Surrogate-model predictions

Within ML-predicted r2SCAN+rVV10, TiB (210) on a Ti3Al (10-10) substrate is found to have a work per unit area to separate the interface into two free surfaces of 4.2 J/m². Within ML-predicted r2SCAN+rVV10, PdSb2 (111) on a LaNi2 (111) substrate is found to have a work per unit area to separate the interface into two free surfaces of 2.7 J/m². Pm-3m YZn(111) on P63/mmc Zr(0001) was studied in ML-predicted r2SCAN+rVV10, where its work per unit area to separate the interface into two free surfaces equals 2.9 J/m². Within ML-predicted r2SCAN+rVV10, Ba2Nb5O9 (001) on a BiSe2 (100) substrate (remark: this method failed a lab check: work of separation) is found to have a work per unit area to separate the interface into two free surfaces of 1.3 J/m². Within ML-predicted r2SCAN+rVV10, BaCu2Se2 (001) on a SiC (110) (F-43m) substrate is found to have a work per unit area to separate the interface into two free surfaces of 2 J/m². Within ML-predicted r2SCAN+rVV10, I4/mmm Y2BiO2(103) on Fm-3m DyH2(110) is found to have a work per unit area to separate the interface into two free surfaces of 1.2 J/m². the Co (0001)/SrMoO4 (112) (scheelite type) interface was studied in ML-predicted r2SCAN+rVV10 (remark: this method failed a lab check: a work of adhesion's change between two substrates), where its reversible work per unit area to separate the interface into two free surfaces equals 0.8 J/m². ε-GaSe (0001) on a KLaO2 (0001) substrate was studied in ML-predicted r2SCAN+rVV10, where its work per unit area to separate the interface into two free surfaces equals 0.2 J/m². the CuAu (101)/LaScO3 (010) (orthorhombic perovskite type) interface was studied in ML-predicted r2SCAN+rVV10 (remark: this method failed a lab check: a work of adhesion's change between two substrates), where its reversible work per unit area to separate the interface into two free surfaces equals 1.2 J/m². Sr4P2O (001) on a MgV2O6 (001) substrate was studied in ML-predicted r2SCAN+rVV10, where its work per unit area to separate the interface into two free surfaces equals 1.3 J/m². the Cu (111)/Zr-ended Zr2SnC (0001) (211 MAX type) interface was studied in ML-predicted r2SCAN+rVV10 (remark: this method has passed no lab check, and failed one on pairs that react), where its reversible work per unit area to separate the interface into two free surfaces equals 3.8 J/m². R-3c LaAlO3(10-14) on Fm-3m PbF2(110) was studied in ML-predicted r2SCAN+rVV10, where its work per unit area to separate the interface into two free surfaces equals 1.2 J/m². Fd-3m Ge(110) on P63mc InN(11-20) was studied in ML-predicted r2SCAN+rVV10, where its work per unit area to separate the interface into two free surfaces equals 1.8 J/m². Pnma PdGe(111) on P63/mmc Nd(0001) was studied in ML-predicted r2SCAN+rVV10, where its work per unit area to separate the interface into two free surfaces equals 2.9 J/m². P4/mmm FePt(100) on Cmcm DyCl3(010) was studied in ML-predicted r2SCAN+rVV10 (remark: this method failed a lab check: work of separation), where its work per unit area to separate the interface into two free surfaces equals 0.9 J/m². Within ML-predicted r2SCAN+rVV10, Cmcm ScGe(001) on P63/mmc Ru(10-10) is found to have a work per unit area to separate the interface into two free surfaces of 3.7 J/m². Cmcm ZrSi(111) on Fm-3m YSe(100) was studied in ML-predicted r2SCAN+rVV10, where its work per unit area to separate the interface into two free surfaces equals 1.4 J/m². Within ML-predicted r2SCAN+rVV10, IrO2 (100) on a Li2Te (111) substrate (remark: this method failed a lab check: work of separation) is found to have a work per unit area to separate the interface into two free surfaces of 1 J/m². P63mc GaN(11-20) on Cmc21 Bi2GeO5(110) was studied in ML-predicted r2SCAN+rVV10, where its work per unit area to separate the interface into two free surfaces equals 0.9 J/m². P6/mmm NbAu2(10-10) on Pm-3m ScRh3(111) was studied in ML-predicted r2SCAN+rVV10, where its work per unit area to separate the interface into two free surfaces equals 5.2 J/m². Within ML-predicted r2SCAN+rVV10, PdSi (111) on a Nb (110) substrate is found to have a work per unit area to separate the interface into two free surfaces of 4.3 J/m². Pb (111) on a SrSe (100) substrate was studied in ML-predicted r2SCAN+rVV10 (remark: this method failed a lab check: work of separation), where its work per unit area to separate the interface into two free surfaces equals 0.5 J/m². Within ML-predicted r2SCAN+rVV10, Cu2O (111) on a Bi2Te3 (0001) substrate is found to have a work per unit area to separate the interface into two free surfaces of 0.6 J/m². Within ML-predicted r2SCAN+rVV10, YSF (0001) on a TlInS2 (0001) substrate is found to have a work per unit area to separate the interface into two free surfaces of 0.4 J/m². Within ML-predicted r2SCAN+rVV10, TiB (001) on a MnPS3 (001) substrate (remark: this method failed a lab check: work of separation) is found to have a work per unit area to separate the interface into two free surfaces of 2.2 J/m². Pm-3m PrHg(111) on R-3m Ti8C5(0001) was studied in ML-predicted r2SCAN+rVV10, where its work per unit area to separate the interface into two free surfaces equals 2.7 J/m². Within ML-predicted r2SCAN+rVV10, Pm-3m TbMg(100) on P63/mmc Zr(0001) is found to have a work per unit area to separate the interface into two free surfaces of 2.7 J/m². HfC (100) on a TaRu (110) substrate was studied in ML-predicted r2SCAN+rVV10, where its work per unit area to separate the interface into two free surfaces equals 3.9 J/m². Fd-3m ZrMo2(111) on Fm-3m HfO2(111) was studied in ML-predicted r2SCAN+rVV10 (remark: this method failed a lab check: work of separation), where its work per unit area to separate the interface into two free surfaces equals 1.8 J/m². Within ML-predicted r2SCAN+rVV10, Ag2F (10-10) on a NbIr (101) substrate is found to have a work per unit area to separate the interface into two free surfaces of 2.5 J/m². Within ML-predicted r2SCAN+rVV10, Ni2In3 (10-10) on a TbMg (100) substrate is found to have a work per unit area to separate the interface into two free surfaces of 2.9 J/m². Within ML-predicted r2SCAN+rVV10, ScAuSn (110) on a CdTe (110) substrate is found to have a work per unit area to separate the interface into two free surfaces of 1.5 J/m².